Please note that all values here are machine-learned estimates of the indicated method's results, not actual calculations or measurements. Some random noise has been added.

According to estimated r2SCAN+rVV10, the relaxed separation work (lower of the values for leaving the impurity on the film or on the substrate) for the Mo(110)-on-La2SiO5(-101) (X1 oxyorthosilicate structure) interface carrying 1.2e15 O atoms per square centimetre (remark: this method failed a lab check: a work of adhesion's change between two substrates) equals about 1.1 J/m2.
The table lists the estimated HSE06 defect-pair binding energy for interstitial W and Nb at an interstitial site in adjacent positions in the SiGe (F-43m) lattice (remark: all defects neutral) as 1.2 eV.
We report the estimated r2SCAN relaxed film-substrate work of separation for TaN-ended Ta2N(11-21) (ε-Fe2N structure) covered first with O impurities at 1.4e15 cm⁻² and then with Ag(111) (remark: not checked against measurements) as about 0.57 J/m².
The segregation energy per atom (most stable interface position minus a position inside the semiconductor) obtained with estimated r2SCAN for the Mn_i defect at the interface between Ta and Si(001) (remark: an idealized interface) is -1.97 eV.
Applied to one Mo atom in an interstitial position at the Si(001) face beneath a layer of amorphous SiO1.22N0.52 (remark: an idealized interface; a learned potential made the glass), estimated r2SCAN gives the bulk-to-interface segregation energy as about 0.0 eV.
The estimated HSE06 number for the neutral-state binding energy of Ge (Fd-3m) containing an extra B atom between lattice sites and the Cl-on-Ge substitution as nearest neighbours is about 3.5 eV.
In the case of a pair of adjacent defects in zinc-blende GaAs comprising F occupying one As site and the Zr_Ga substitutional defect, the neutral complex binding energy from estimated HSE06 is 1.3 eV.
Evaluating the trap binding energy (last interstitial only, all species neutral, positive if trapped) for Si (Fd-3m) containing interstitial Ag attached to a complex of one vacancy and three In on adjoining lattice sites with estimated HSE06 gives 2.6 eV.
